A fitted model's guesses for real and hypothetical materials

- orthorhombic niobium chromium rhodium oxide (NbCr₃RhO₁₁) (space group #29): ML-r2SCAN+U and HSE06 birefringence 0.219
- Ti2Al4Ge (space group I4/mmm): ML-r²SCAN bulk over shear modulus 1.45
- CdZnMnSe3 (space group Imm2): ML-r2SCAN+rVV10 cohesive energy with spin-orbit coupling 3.16 eV/atom
- C18H16Cl2N4 (space group P21/c): ML-r2SCAN with spin–orbit coupling conduction spin splitting coefficient α 0.0000 eV Å
- rhombohedral MnZn₄Al₃ intermetallic (space group #166): ML-r²SCAN size of the spin polarisation at Fermi level 0.5 %
- orthorhombic manganese cobalt boride (MnCoB₂) (space group #38): ML-r²SCAN interband ε2 (0.5 eV) 41.0
- Nb5AlGa2 (space group I4/mcm): ML-r²SCAN elastic constant (C44) 91.8 GPa
- monoclinic Mg₂GeGa (space group #11): ML-r²SCAN interband ε2 (0.75 eV) 11.9
- orthorhombic ZnH(OH) (space group #36): ML-r2SCAN+rVV10 and r2SCAN largest thickness coupling k2 7.58 %
- orthorhombic hafnium tungsten oxide (HfWO₄) (space group #18), at 300 K: ML-r²SCAN tunnelling percent of conductivity 2.9
- tetragonal ZrRb intermetallic (space group #129): ML-r2SCAN+rVV10 states at Fermi level 0.83 per eV per atom
- tetragonal calcium manganese nickel phosphide (CaMnNiP₂) (space group #119): ML-r²SCAN magnetisation 0.482 T
- Nd2Mo2C3 (space group C2/m): ML-r²SCAN states at the Fermi level 0.349 per eV per atom
- tetragonal VAlTa intermetallic (space group #107): ML-r²SCAN reflectance (633 nm) 53.1 %
- V₅Si₃(110) deposited on NbAs(001): ML-r2SCAN+rVV10 contact potential 0.13 eV
- orthorhombic Ga₂V intermetallic (space group #65): ML-r²SCAN interband ε2 (1 eV) 29.0
- hexagonal CaLaTi₂Zn₃Ag₅ (space group #186): ML-r²SCAN permittivity at 633 nm (ε1) -6.1
- Nb12CaAl3 (space group Pmmm): ML-r²SCAN sunlight absorbed by an opaque piece 35.5 %
- hexagonal Ba₃Ag₂Bi₃Rh₁₀ intermetallic (space group #187): ML-r²SCAN daylight through a 10 nm film 25.8 %
- monoclinic La₄RuIr intermetallic (space group #15): ML-r²SCAN permittivity at 633 nm (ε2) 15.9
- monoclinic calcium indium antimonide (Ca₃In₂Sb₄) (space group #12): ML-r2SCAN+rVV10 reflectance (650 nm) 44.1 %
- monoclinic barium strontium sulfide (Ba₅SrS₆) (space group #12), at 300 K: ML-r2SCAN+rVV10 lattice thermal conductivity in 100 nm grains 2.50 W/(m K)
- Co2GaGe3 (space group C2221): ML-r²SCAN daylight through a 10 nm film 21.5 %
- monoclinic YMgAgPd intermetallic (space group #15): ML-r²SCAN interband ε2 (5 eV) 5.40